Estimated by a model fitted to DFT

With surrogate HSE06, we obtain for Be on Hf's site next to W on Hf's site in polar orthorhombic HfO2 (Pca21) (remark: shallow levels aren't counted) a -1/-2 thermodynamic level below the CBM of 2.12 eV. Calculations on a nearest-neighbor pair of a Co atom at an interstitial site and W replacing a Zr atom in monoclinic ZrO2 with ML-estimated HSE06 (remark: shallow levels aren't counted) yield a transition level below conduction band (-1/-2) of 0.32 eV. With ML-HSE06, we obtain for a complex of substitutional germanium on the carbon sublattice and a F_i interstitial in diamond (remark: shallow levels aren't counted) a transition level below conduction band (0/-1) of 4.62 eV. With surrogate HSE06, we obtain for a Mg_C substitution next to substitutional Sn on the Si sublattice in 4H-SiC (remark: shallow levels aren't counted) a CBM-referenced depth of ε(+1/0) of 2.14 eV. Calculations on the nearest-neighbour pair of a single Ge atom replacing Al and one Ga atom in place of a host N atom in wurtzite AlN (P63mc) with ML-predicted HSE06 (remark: shallow levels aren't counted) yield a transition level below conduction band (+3/+2) of 4.68 eV. With ML-estimated HSE06, we obtain for a single La atom replacing Al in the first coordination shell of Mo substituting for Al in alpha-Al2O3 (R-3c) (remark: shallow levels aren't counted) a charge transition level (+3/+2) below the conduction band minimum of 6.39 eV. Calculations on a vacant N site in the first coordination shell of Re at a site normally held by Ga in wurtzite GaN with ML-estimated HSE06 (remark: shallow levels aren't counted) yield an energy of the +3/+2 transition below the conduction band bottom of 2.35 eV. Calculations on N on O's site next to Sn on Ga's site in β-Ga2O3 with surrogate HSE06 (remark: shallow levels aren't counted) yield a +1/0 level below the conduction band minimum of 2.49 eV. With estimated HSE06, we obtain for the 1NN complex of one O atom in an interstitial position with an empty Ge lattice site in alpha-quartz GeO2 (P3121) (remark: shallow levels aren't counted) an energy of the -2/-3 transition below the conduction band bottom of 0.22 eV.